Q: What does ML-r2SCAN give for AgVO2F2 in P21/m?
A: The E_f is -2.19 eV/atom.

Task: estimate the ML-r2SCAN+rVV10 result for C20H20SnN2O8 in P-1 (remark: without LO-TO splitting).
Answer: highest-frequency Γ mode without LO–TO splitting 3413 cm⁻¹

Task: estimate the ML-HSE06 result for Al3LaSbIrO9 in P6_3mc.
Answer: predicted energy band gap 3.39 eV

Task: estimate the ML-HSE06 result for YH2Br in R-3m.
Answer: predicted energy band gap 2.17 eV

Task: estimate the ML-r2SCAN result for the (10-12) surface of ZnHf3N2 in P63/mmc.
Answer: specific surface energy 1.89 J/m^2

Q: What does an ML model of a dielectric-dependent hybrid+SOC give for Ba0.5Ca0.5TiO3/PbHfO3 on Ba0.5Ca0.5TiO3(001) (remark: this method failed a lab check)?
A: The barrier height for holes going from the first layer to the second layer is -0.64 eV.

Task: estimate the ML-HSE06 result for NaCuAs2 in Pna2_1.
Answer: E_f -0.25 eV/atom

Q: What does ML-r2SCAN give for the (110) surface of Al2GeS in I-42d (from the bulk band edges)?
A: The IP is 5.34 eV.